Estimates for ideal, clean interfaces

| Formula | Functional | Remark | Work of separation [J/m²] |
|---|---|---|---|
| P4/nmm ZrSiS(001) on P63/mmc VP(10-10) | ML-predicted r2SCAN+rVV10 | - | 0.36 |
| cubic Rh(100) on top of monoclinic In₆S₇(001) | ML-predicted r2SCAN+rVV10 | this method failed a lab check: work of separation | 2.4 |
| cubic ZrIr₃(100) on top of monoclinic InGa₃N₄(010) [wurtzite (11-20)] | ML-predicted r2SCAN+rVV10 | this method failed a lab check: work of separation | 3.9 |
| Be(0001) on VSi2(0001) (C40 structure) | ML-predicted r2SCAN+rVV10 | this method has passed no lab check, and failed one on pairs that react | 2.89 |
| Re(0001) deposited on B-terminated TiB₂(0001) | ML-predicted r2SCAN+rVV10 | this method has passed no lab check, and failed one on pairs that react | 5.52 |
| cubic NiMnSb(111) on top of tetragonal BaWO₄(112) | ML-predicted r2SCAN+rVV10 | this method failed a lab check: work of separation | 1.28 |
| orthorhombic YGe₃(001) on top of rhombohedral CrGeTe₃(0001) | ML-predicted r2SCAN+rVV10 | this method failed a lab check: work of separation | 0.55 |
| Al(001) deposited on PbF₂(111) | ML-predicted r2SCAN+rVV10 | this method failed a lab check: a work of adhesion's change between two substrates | 0.95 |
| cubic Au(110) on top of hexagonal TaSi₂(10-10) | ML-predicted r2SCAN+rVV10 | - | 3.12 |
| hexagonal WB₂(10-12) on top of hexagonal Pt₂B(0001) | ML-predicted r2SCAN+rVV10 | - | 3.63 |
| hexagonal ZrB₂(11-20) on top of cubic Nb₃Sn(100) | ML-predicted r2SCAN+rVV10 | - | 4.57 |
| R-3m B13C2(01-15) on Fm-3m NaBr(100) | ML-predicted r2SCAN+rVV10 | this method failed a lab check: work of separation | 0.39 |
| Fm-3m NaBr(110) on P4/nmm LaCuOSe(102) | ML-predicted r2SCAN+rVV10 | - | 0.59 |
| RuAl(110) deposited on B-terminated ReB₂(0001) | ML-predicted r2SCAN+rVV10 | this method has passed no lab check, and failed one on pairs that react | 3.74 |
| cubic LaPt₂(110) on top of hexagonal Mg(10-10) | ML-predicted r2SCAN+rVV10 | - | 2.47 |
| hexagonal BN(0001) on top of tetragonal PrOBr(001) | ML-predicted r2SCAN+rVV10 | - | 0.26 |